{"compound": "ordered Ga₀.₅Al₀.₅N", "space_group": "Pmc2₁, #26", "system": "germanium atom occupying an aluminum lattice site (Ge_Al), Δμ at the growth limit of lowest defect ΔH_f", "method": "ML-r2SCAN with HSE06 band edges", "remark": "further charges may be stable", "energy of defect formation with the Fermi level at the gap centre [eV]": 0.10}
{"compound": "PrGeSi", "space_group": "Imma, #74", "method": "ML-r²SCAN", "plasma energy ħω_p [eV]": 5.13}